1. MgGe2 [P63/mmc]: ML-r2SCAN meta-GGA ε2^inter(0.5 eV) 7
2. In5IrCa [P4/mmm]: ML-r2SCAN meta-GGA ε2^inter(0.5 eV) 40
3. MgLa [Pm-3m]: ML-r2SCAN meta-GGA ε2^inter(0.5 eV) 30
4. Co3Ga2Ge [P63/mmc]: ML-r2SCAN meta-GGA ε2^inter(0.5 eV) 55
5. LaRh6GeMo3 [P4/mmm]: ML-r2SCAN meta-GGA ε2^inter(0.5 eV) 68
6. Y4Nb4Cr [P42mc]: ML-r2SCAN meta-GGA ε2^inter(0.5 eV) 81
7. Al2In5 [Cccm]: ML-r2SCAN meta-GGA ε2^inter(0.5 eV) 214
8. Rh2GaMn2Ti2Mg [F-43m]: ML-r2SCAN meta-GGA ε2^inter(0.5 eV) 48
9. MgPdAuSn [F-43m]: ML-r2SCAN meta-GGA ε2^inter(0.5 eV) 40
10. Sc3Mg3Cu2Ga [P-62m]: ML-r2SCAN meta-GGA ε2^inter(0.5 eV) 65
11. Ru2La [Pnma]: ML-r2SCAN meta-GGA ε2^inter(0.5 eV) 77
12. Rh4Mg3Si [I4/mmm]: ML-r2SCAN meta-GGA ε2^inter(0.5 eV) 31
13. Mg4Pt3Fe [P4/mmm]: ML-r2SCAN meta-GGA ε2^inter(0.5 eV) 72
14. ZnSnYSi2 [I-4m2]: ML-r2SCAN meta-GGA ε2^inter(0.5 eV) 58
15. Cu5Y4Ge3SbP2 [P321]: ML-r2SCAN meta-GGA ε2^inter(0.5 eV) 23
16. Cu5Ru4Ag [P4/mmm]: ML-r2SCAN meta-GGA ε2^inter(0.5 eV) 115